Surrogate-model predictions (not calculations)

Q: What does ML-r²SCAN+rVV10 give for a-AsSbTeS (atomic ratio As:Sb:Te:S = 37:37:20:6) (remark: a learned potential made the glass)?
A: The ΔE_f is 0.07 eV/atom.

Task: estimate the ML-r²SCAN+rVV10 result for amorphous As26Fe15Te59 (remark: a learned potential made the glass).
Answer: ΔE_f 0.03 eV/atom